# Estimates from a network trained on simulations for materials that may not exist (not first-principles results)

Calculations on Hf substituting for Ba (Hf_Ba) in BaLa2Sc2O7 in #136 (defect formation energy minimized over growth conditions) with ML-r2SCAN with HSE06 band edges (remark: further charges may be stable) yield a formation energy with Fermi level in mid gap of -0.41 eV. Calculations on N on S's site in MgZn3S4 in Pmn21 with an ML model of the study of a defect (r2SCAN, against HSE06's band edges) (remark: further charges may be stable) yield a defect's formation energy in mid-gap, under the growth that favours it of 1.60 eV. With ML-r2SCAN+rVV10 with HSE06 band edges, we obtain for interstitial Pd in WPdSe4 in Cmm2 (in the growth that favours it most) (remark: further charges may be stable) a formation energy with Fermi level in mid gap of 0.79 eV. With an ML model of the study of a defect (r2SCAN, against HSE06's band edges), we obtain for Li on Sr's site in SrTiO3 in I4/mcm (remark: further charges may be stable) a defect's formation energy in mid-gap, under the growth that favours it of 1.11 eV.